Estimates, from a fitted model

Properties of ScPS4
ML-estimated coefficient of thermal conductivity: 3.4 W/mK
Here we consider Sr(HO)2, which has an ML-estimated thermal conductivity of 5.3 W/m·K.
Input parameters for Cu3NbS3.85Se0.15 (space group P-43m, no. 215): ML-estimated thermal conductivity λ = 0.0368 W/(cm K)
Sample: Ba(HS)2. Known ML-estimated room-temperature thermal conductivity: 0.0323 W/(cm K).
The ML-estimated total thermal conductivity of HfAu [Pm-3m, no. 221] at room temperature is 57 W/(m K).
Product: CoSb0.77As0.23S
ML-estimated thermal conductivity λ: 7.2 W/(m K)
Typical ML-estimated thermal conductivity λ of Zn3Rh3SO12: 4.36 W m⁻¹ K⁻¹
Assume the ML-estimated thermal conductivity of Ba2PrP2 is 3.09 W/mK.
SrH4SO6 features an ML-estimated room-temperature thermal conductivity of 0.99 W/m·K.